These calculated values have been blurred a little, so none is exact.

For Ge on La's site next to Zr on La's site in hexagonal La2O3 (P-3m1), the metastable (−1/−2) CTL above the VBM expected from approximate DFT (r2SCAN) is 3.5 eV.
At the approximate hybrid DFT (HSE06) level, the (+2/+1) CTL above the VBM for a carbon divacancy (Va_C–Va_C) in zinc-blende SiC is about 1.23 eV.
The approximate hybrid DFT (HSE06) number for the peak energy of the highest guest-atom jump of the N–vacancy pair moving on the S sublattice in tungsten sulfide WS2 (P63/mmc, bulk 2H, -1 charge state) is about 3.36 eV.
Using approximate PBE0, we find that the binding energy (energy cost of separating the pair) for (Sn_Hf–Y_Hf) (q = -3) from Sn_Hf (q = -2) + Y_Hf (q = -1) for the Sn-Y pair (Sn_Hf–Y_Hf) in monoclinic HfO2 is -0.6 eV.
The approximate DFT (r2SCAN) interface segregation energy E_seg with respect to bulk Si for Cl as an interstitial at the interface of Ge on Si(001) (1.69×10¹⁴ per cm²) (remark: another sort of site lies lower) is about -0.07 eV.
